Estimates, from a fitted model

# ML-estimated mean atomic volume [Å³]; ML-estimated bulk modulus [GPa]; ML-estimated θ_D [kelvin]
La2Ti2S2O5 [I4/mmm, no. 139] = 15.84 110 393
KCe5C2I10 = 36.6 22 135
RbRu4O8 [I4/m, no. 87] = 12.10 150 381
Nd3InFeO7 = 13.82 140 377
H2MgGe4O10 = 10.48 110 526
Ba2Cr2Ni(SO)2 = 17.95 73 291
Na2Ta4Cu3O12F4 = 12.29 110 376
Mg0.08Cu0.92Re2O8 [C2/m, no. 12] = 15.89 27 227